Estimates, from a fitted model

compound | ML-estimated dielectric constant
SrZrSi3O9 is 8.0
Ca5Nb4O15 is 39.7
ZnRe2O5 is 13.8
LiGeYO4 is 9.6
Ba3Ge4Co2O14 is 9.4
ZnF1.9H0.1 is 8.0
K0.94Na0.06CoF4 is 6.8
Y2CuBi8O16 is 30.6